amorphous tellurium tantalum oxide (Te₀.₅₇Ta₀.₄₃O₂.₂₁₅) by ML-r2SCAN+rVV10 (remark: a learned potential made the glass) → volumetric mass density 6.4 g/cc
amorphous Si₃₂.₇Zr₆.₇O₂₄.₂N₃₆.₄ by ML-r2SCAN+rVV10 (remark: a learned potential made the glass) → volumetric mass density 3.3 g/cc